| Compound | Space group | Case | Theory | Work function Φ [eV] |
|---|---|---|---|---|
| HfTi2Nb3 | Cmmm | (001) surface | ML-r²SCAN | 4.01 |
| YTa8Bi3O24 | P2 | (120) surface | ML-r²SCAN | 3.77 |